1. a-ZrO2–crystalline Mo3VC4 interface: ML-r2SCAN meta-GGA (remark: a learned potential made the glass; this method failed a lab check) effective gate work function φ_m,eff 4.22 eV
2. barium triselenide (001)/cubic gallium nitride (100) interface: ML-r2SCAN+rVV10 (remark: this method failed a lab check) W_sep 2.56 J m-2
3. amorphous Sb31Si16As11Se42: an ML model of a learned potential specific mass 4.47 g cm⁻³
4. Ga2CuGe3Te10 (space group R3): ML-HSE06 with spin-orbit coupling predicted band gap 0.13 eV